These calculated values have been blurred a little, so none is exact.

The table lists the approximate r2SCAN+rVV10 with HSE06 band edges CBO (top layer − the bottom layer) for WTeSe/Bi2Se3 bilayer (remark: unreliable, as it has next to no gap) as 1.16 eV.
If you need the n-SBH for VPd2/Si(111) (remark: this method failed its lab check), approximate r2SCAN with HSE06 band edges gives 0.92 eV.
System: Sb2Te2Se/PtS2 bilayer (remark: this method failed a lab check: barrier for holes); functional: approximate r2SCAN+rVV10 with HSE06 band edges; VBO (bottom layer − the top layer): -1.28 eV.
If approximate HSE06 is used for a vacancy of Ge next to interstitial F in diamond-cubic Ge (Fd-3m), the resulting association energy (positive means attraction) for (V_Ge–F_i)²⁻ from V_Ge¹⁻ + F_i¹⁻ is about 1.03 eV.
For Bi(0001)/cubic C(111) (remark: this method failed a lab check: work of separation), the approximate r2SCAN+rVV10 ideal work of separation is about 0.74 J/m^2.
Approximate PBE0 puts the (0/1−) acceptor level above the valence band for the Al vacancy complexed with Mg at the Al position in corundum (Al2O3) (remark: Mg_Al–v_Al(0) can rearrange into a lower defect; Mg_Al–v_Al can rearrange into a lower defect) at about 2.23 eV.
For the segregation energy relative to the bulk of the Si0.5Ge0.5/amorphous Ti0.33(Si,Ge)0.67 interface (sample 3) with Ga in place of Si at site 1 of layer 1 (neighboring atoms: 1 Ge and 3 Si), approximate r2SCAN (VASP, relaxed, force limit: 0.01) yields about -0.10 eV.
For a Ga interstitial complexed with Fe at the Ga position in wurtzite GaN (remark: Fe_Ga–Ga_i(+2) has rearranged away from the named sites; Fe_Ga–Ga_i(+1) has rearranged away from the named sites), approximate r²SCAN gives the (2+/1+) double donor level above the valence band as about 1.94 eV.
For reference, the approximate r²SCAN migration energy along [0 0 1] for Cu migration by the interstitial mechanism in GeO2 (P3121, α-quartz, charge +2, unpaired electrons: 1) is about 0.1 eV.
Evaluating the CBO (film − the substrate) for AlGaN2(100) [wurtzite (11-20)] with a Cu3NbSe4(110) overlayer with approximate r2SCAN+rVV10 with HSE06 band edges gives about -1.07 eV.
The predicted CBO (top layer − the bottom layer) for GaS/SnSe2 bilayer, using approximate r2SCAN+rVV10 with HSE06 band edges, is 1.49 eV.
The table lists the approximate r²SCAN ΔE_m for 3D migration for interstitial P (P_i) diffusion in garnet Al5O12Y3 (Ia-3d, singly negative) (remark: In r2SCAN a form with the displaced host atom further from the guest, or the host further rearranged, lies up to 0.3 eV below the lowest compact form) as about 0.46 eV.
